Estimates from a network trained on simulations for materials that may not exist.

CaAlF₅ (calcium pentafluoroaluminate) (C2/c, No. 15), substitutional Ti on the Al site by ML-HSE06 (remark: further charges may be stable) -> trap level Et − Ev (0/1-) 7.91 eV
Cu₂HgSiS₄ (Pmn2₁, No. 31), substitutional Li on the Hg site by ML-HSE06 (remark: further charges may be stable) -> trap level Et − Ev (0/1-) 0.06 eV
Ba₄As₂Se (I-42d, No. 122), Se-on-Ba antisite by ML-r²SCAN+rVV10 with HSE06 band edges (remark: further charges may be stable) -> trap level Et − Ev (0/1-) 0.87 eV
BPS₄ (boron thiophosphate) (I222, No. 23), B vacancy defect by ML-HSE06 (remark: further charges may be stable) -> trap level Et − Ev (0/1-) 0.96 eV
MgMoO₄ (magnesium molybdate) (C2/m, No. 12), substitutional Nb on the Mo site by ML-HSE06 (remark: further charges may be stable) -> trap level Et − Ev (0/1-) 1.58 eV
GeAsSe (C2/m, No. 12), substitutional P on the Se site by ML-HSE06 (remark: further charges may be stable) -> trap level Et − Ev (0/1-) 0.71 eV
SrGeN₂ (I-42d, No. 122), Ge vacancy defect by ML-HSE06 (remark: further charges may be stable) -> trap level Et − Ev (0/1-) 2.25 eV
ErLuO2(O2) (Cm), interstitial Er by ML-DD-RSH-CAM (remark: further charges may be stable; 4f levels left out) -> trap level Et − Ev (0/1-) 5.17 eV
Y2MgGeO6 (R-3), interstitial O by ML-HSE06 (remark: further charges may be stable) -> trap level Et − Ev (0/1-) 3.05 eV
Bi₂CrSbS₆ (P2₁/m, No. 11), S vacancy defect by ML-HSE06 (remark: further charges may be stable) -> trap level Et − Ev (0/1-) 1.14 eV
LiGe₂N₃ (P4₁, No. 76), substitutional Cr on the Li site by ML-HSE06 (remark: further charges may be stable) -> trap level Et − Ev (0/1-) 3.84 eV
AlSiSe₃ (P-31m, No. 162), substitutional P on the Se site by ML-r²SCAN+rVV10 with HSE06 band edges (remark: further charges may be stable) -> trap level Et − Ev (0/1-) 0.94 eV
Ag₂BeGeS₄ (I-4, No. 82), substitutional N on the S site by ML-r²SCAN with HSE06 band edges (remark: further charges may be stable) -> trap level Et − Ev (0/1-) 0.57 eV
In3GaO6 (R-3), C on O's site by ML-HSE06 (remark: further charges may be stable) -> trap level Et − Ev (0/1-) 2.78 eV
CaSi(BO3)2 (R-3), Na on Ca's site by ML-r²SCAN with HSE06 band edges (remark: further charges may be stable) -> trap level Et − Ev (0/1-) 1.80 eV
Ag₂BeSnSe₄ (I-4, No. 82), substitutional O on the Se site by ML-r²SCAN+rVV10 with HSE06 band edges (remark: further charges may be stable) -> trap level Et − Ev (0/1-) 1.24 eV
ordered AgTe₀.₅S₁.₅ (Cc, No. 9), substitutional P on the S site by ML-HSE06 (remark: further charges may be stable) -> trap level Et − Ev (0/1-) 0.80 eV
Ca₂GeTiN₄ (I-4, No. 82), N vacancy defect by ML-HSE06 (remark: further charges may be stable) -> trap level Et − Ev (0/1-) 3.16 eV
LiCrS2 (P63mc), Cr vacancy by ML-HSE06 (remark: further charges may be stable) -> trap level Et − Ev (0/1-) 1.02 eV
trigonal rubidium hexafluorogermanate, substitutional S on the F site by ML-r²SCAN with HSE06 band edges (remark: further charges may be stable) -> trap level Et − Ev (0/1-) 5.57 eV
CaSc₂O₄ (calcium scandate) (Pnma, No. 62), substitutional N on the O site by ML-r²SCAN with HSE06 band edges (remark: further charges may be stable) -> trap level Et − Ev (0/1-) 1.80 eV
Ca₂(Se₂O₅)(SeO₃) (P-1, No. 2), substitutional F on the O site by ML-r²SCAN with HSE06 band edges (remark: further charges may be stable) -> trap level Et − Ev (0/1-) 2.83 eV
K₃YSi₂O₇ (P6₃/mmc, No. 194), substitutional As on the O site by ML-HSE06 (remark: further charges may be stable) -> trap level Et − Ev (0/1-) 3.15 eV
SrGaAlS4 (P4/nbm), N on S's site by ML-r²SCAN with HSE06 band edges (remark: further charges may be stable) -> trap level Et − Ev (0/1-) 1.46 eV
Ag₂SiTeSe₂ (Cmc2₁, No. 36), substitutional Al on the Si site by ML-HSE06 (remark: further charges may be stable) -> trap level Et − Ev (0/1-) 0.09 eV
Ge₄Se₉ (Pca2₁, No. 29), substitutional Sb on the Se site by ML-r²SCAN+rVV10 with HSE06 band edges (remark: further charges may be stable) -> trap level Et − Ev (0/1-) 1.62 eV
Sr₂CuO₂Br (R-3m, No. 166), substitutional Ni on the Cu site by ML-HSE06 (remark: further charges may be stable) -> trap level Et − Ev (0/1-) 3.30 eV
Ag2Al2Te3S (C2), Mg on Al's site by ML-r²SCAN+rVV10 with HSE06 band edges (remark: further charges may be stable) -> trap level Et − Ev (0/1-) 0.09 eV
ZnSnAsP (I2₁2₁2₁, No. 24), substitutional Li on the Zn site by ML-r²SCAN with HSE06 band edges (remark: further charges may be stable) -> trap level Et − Ev (0/1-) 0.01 eV
Zn₂GeSiN₄ (I-4, No. 82), substitutional Al on the Ge site by ML-r²SCAN with HSE06 band edges (remark: further charges may be stable) -> trap level Et − Ev (0/1-) 0.61 eV
ordered Mg₀.₅Zn₀.₅S (Pmn2₁, No. 31), substitutional Si on the Zn site by ML-DD-RSH-CAM (remark: further charges may be stable) -> trap level Et − Ev (0/1-) 4.40 eV
SrTe (strontium telluride) (Fm-3m, No. 225), substitutional Na on the Sr site by ML-r²SCAN+rVV10 with HSE06 band edges (remark: further charges may be stable) -> trap level Et − Ev (0/1-) 0.19 eV